Rough figures, taken from calculations and perturbed at random.

Density functional theory with approximate r2SCAN puts the E_m (3D, upper bound) for Sn_i migration in α-quartz GeO2 (q=+4) (remark: r2SCAN's barrier changed by -0.35 eV from the smaller supercell to the larger, so it may not be converged in the cell's size) at 1.03 eV.
For a system consisting of Au_i migration in ordered crystalline InGaZnO4 (q=+1) (remark: r2SCAN's barrier changed by +0.31 eV from the smaller supercell to the larger, so it may not be converged in the cell's size), the approximate r2SCAN upper-bound estimate of the (0 0 1) in-plane migration energy barrier is 1.8 eV.
With the approximate r2SCAN functional, the E_m (3D, upper bound) for Si_i migration in corundum Al2O3 (q=0) works out to 2.33 eV.
The E_m (3D, upper bound) that approximate r2SCAN assigns to Ag_i migration in zircon-type ZrSiO4 (q=+1) is about 2.4 eV.
Within the approximate r2SCAN approximation, the E_m (3D, upper bound) for Na migration by the interstitial mechanism in YF3 (Pnma, orthorhombic, charge +1) takes the value about 1.82 eV.
For Va_Co-mediated Zn_Co diffusion in hcp Co, approximate r2SCAN gives the E_m (3D, upper bound) as 0.55 eV.
Approximate r2SCAN E_m (3D, upper bound) for Ca_i migration in AlN (q=+2): about 2.14 eV.
